Neural-network predictions for known or invented materials:

## crystalline Ta<sub>3</sub>MoC<sub>4</sub>/ZrO<sub>2</sub> gate stack, interfacial oxygen 2 nm⁻²
ML-DFT-r2SCAN results
remark: a learned potential made the glass; this method failed a lab check
effective work function of the metal on the dielectric: 4.50 eV

## TlZr/Al<sub>2</sub>O<sub>3</sub> gate stack, interfacial oxygen 4.5 nm⁻²
ML-DFT-r2SCAN results
remark: a learned potential made the glass; this method failed a lab check
effective work function of the metal on the dielectric: 4.16 eV

## BiTi/ZrO<sub>2</sub> gate stack
ML-DFT-r2SCAN results
remark: a learned potential made the glass; this method failed a lab check
effective work function of the metal on the dielectric: 3.83 eV

## Fe<sub>3</sub>Al/ZrO<sub>2</sub> gate stack
ML-DFT-r2SCAN results
remark: a learned potential made the glass; this method failed a lab check
effective work function of the metal on the dielectric: 4.00 eV

## crystalline Mo<sub>3</sub>TiC<sub>4</sub>/HfO<sub>2</sub> gate stack
ML-DFT-r2SCAN results
remark: a learned potential made the glass; this method failed a lab check
effective work function of the metal on the dielectric: 4.41 eV

## crystalline NbMoN2 on amorphous HfSiO4 with 7 O/nm² between them
ML-DFT-r2SCAN results
remark: a learned potential made the glass; this method failed a lab check
effective work function of the metal on the dielectric: 5.79 eV

## largely disordered TiZr/HfO<sub>2</sub> gate stack
ML-DFT-r2SCAN results
remark: a learned potential made the glass; this method failed a lab check
effective work function of the metal on the dielectric: 3.58 eV

## Zr<sub>3</sub>W/ZrO<sub>2</sub> gate stack, interfacial oxygen 2 nm⁻²
ML-DFT-r2SCAN results
remark: a learned potential made the glass; this method failed a lab check
effective work function of the metal on the dielectric: 3.65 eV

## AlNb/ZrO<sub>2</sub> gate stack
ML-DFT-r2SCAN results
remark: a learned potential made the glass; this method failed a lab check
effective work function of the metal on the dielectric: 3.75 eV

## Hf<sub>3</sub>Ni/ZrO<sub>2</sub> gate stack, interfacial oxygen 7 nm⁻²
ML-DFT-r2SCAN results
remark: a learned potential made the glass; this method failed a lab check
effective work function of the metal on the dielectric: 3.55 eV

## Lu<sub>3</sub>Pt/HfO<sub>2</sub> gate stack
ML-DFT-r2SCAN results
remark: a learned potential made the glass; this method failed a lab check
effective work function of the metal on the dielectric: 3.28 eV

## Mo<sub>3</sub>W/HfO<sub>2</sub> gate stack
ML-DFT-r2SCAN results
remark: a learned potential made the glass; this method failed a lab check
effective work function of the metal on the dielectric: 3.83 eV